Surrogate-model predictions

| crystal | symmetry | case | functional | remark | result |
|---|---|---|---|---|---|
| low quartz (SiO2) | - | defect pair of interstitial Li and a C substitutional on O | ML-estimated HSE06 | shallow levels aren't counted | (+1/+2) double donor level above the valence band 1.26 eV |
| HfO2 | Pca21 | Ba on Hf's site next to F on O's site | surrogate HSE06 | - | pairing energy (Ba(Hf)[-2] + F(O)[+1] -> (Ba(Hf)–F(O))[-1], > 0 is attractive) 0.9 eV |
| cubic GaAs | - | defect pair of a Si substitutional on Ga and a Re substitutional on Ga | ML-estimated HSE06 | - | pairing energy (neutral pair from neutral constituents, > 0 is attractive) 0.44 eV |
| alpha-GaN | - | defect pair of interstitial Ni and interstitial Na | surrogate HSE06 | - | pairing energy (neutral pair from neutral constituents, > 0 is attractive) 0.18 eV |
| zinc-blende SiC | - | defect pair of a W substitutional on C and a Cl substitutional on C | ML-estimated HSE06 | - | pairing energy (Cl(C)[+3] + W(C)[+2] -> (Cl(C)–W(C))[+5], > 0 is attractive) -2.07 eV |
| cubic diamond (C) | - | defect pair of Sb at a substitutional site and Cl at a substitutional site | ML-estimated HSE06 | shallow levels aren't counted | (-2/-1) double acceptor level above the valence band 5.23 eV |
| rutile SnO2 | #136 | defect pair of antisite O on the Sn sublattice and a Ba substitutional on Sn | ML-predicted HSE06 | - | pairing energy (neutral pair from neutral constituents, > 0 is attractive) 2.89 eV |
| wurtzite ZnO | - | defect pair of interstitial H and a Re substitutional on Zn | ML-HSE06 | shallow levels aren't counted | (+3/+4) transition level above the valence band 0.71 eV |
| monoclinic ZrO2 | #14 | defect pair of a vacancy on the O sublattice and a vacancy on the O sublattice | ML-estimated HSE06 | shallow levels aren't counted | (-2/-1) double acceptor level above the valence band 5.05 eV |
| diamond cubic Si | #227 | defect pair of interstitial vanadium and interstitial Li | ML-estimated HSE06 | - | pairing energy (Fermi level in the middle of the gap, > 0 is attractive) -0.01 eV |
| θ-Al2O3 | #12 | defect pair of interstitial Na and a C substitutional on O | ML-predicted HSE06 | - | pairing energy (C(O)[-1] + Na(i)[+1] -> (C(O)–Na(i))[0], > 0 is attractive) 0.94 eV |
| BN | F-43m | N on B's site next to W on B's site | ML-estimated HSE06 | - | pairing energy (N(B)[0] + W(B)[0] -> (N(B)–W(B))[0], > 0 is attractive) 1.96 eV |
| bixbyite In2O3 | #206 | defect pair of a Lu substitutional on In and a Ga substitutional on In | ML-estimated HSE06 | - | pairing energy (Ga(In)[0] + Lu(In)[0] -> (Ga(In)–Lu(In))[0], > 0 is attractive) 0.02 eV |
| zinc-blende InP | - | defect pair of interstitial Be and a Cl substitutional on P | ML-predicted HSE06 | shallow levels aren't counted | (0/+2) transition level above the valence band 1.2 eV |
| cubic ZnS | - | defect pair of a Si substitutional on Zn and a N substitutional on S | ML-estimated HSE06 | shallow levels aren't counted | (-1/+1) transition level above the valence band 2.91 eV |
| 2H-MoS2 | #194 | defect pair of interstitial F and a Ta substitutional on Mo | ML-HSE06 | shallow levels aren't counted | (-2/-1) double acceptor level below the conduction band 1.08 eV |
| monoclinic InGaZnO4 | #10 | defect pair of a Lu substitutional on Ga and antisite Ga on the Zn sublattice, alloy in an ordered configuration | ML-estimated HSE06 | - | pairing energy (neutral pair from neutral constituents, > 0 is attractive) 0.05 eV |
| antiferrodistortive SrTiO3 | - | defect pair of interstitial Na and a Re substitutional on Ti | ML-estimated HSE06 | shallow levels aren't counted | (+3/+4) transition level above the valence band 2.1 eV |
| wurtzite AlN | - | defect pair of interstitial Cr and a P substitutional on N | ML-HSE06 | - | pairing energy (P(N)[0] + Cr(i)[+1] -> (P(N)–Cr(i))[+1], > 0 is attractive) 0.42 eV |
| monoclinic Ga2O3 | #12 | Si diffusing interstitially, β-phase, doubly positive | ML-estimated r²SCAN | - | migration barrier 1.03 eV |
| hexagonal WSe2 | #194 | Sc diffusing interstitially, bulk 2H, triply positive | estimated r²SCAN | - | migration barrier 1.41 eV |
| cubic Sc2O3 | #206 | Mn diffusing interstitially, bixbyite, triply positive | ML-predicted HSE06 | - | migration barrier 1.29 eV |
| GeO2 | P42/mnm | S migration by the vacancy mechanism, rutile, on O's site, paired with a vacancy of O, charge +2 | surrogate r²SCAN | - | migration barrier 2.51 eV |
| sinoite (Si2N2O) | - | defect pair of antisite O on the N sublattice and a F substitutional on O | ML-predicted HSE06 | shallow levels aren't counted | (0/+2) transition level above the valence band 2.69 eV |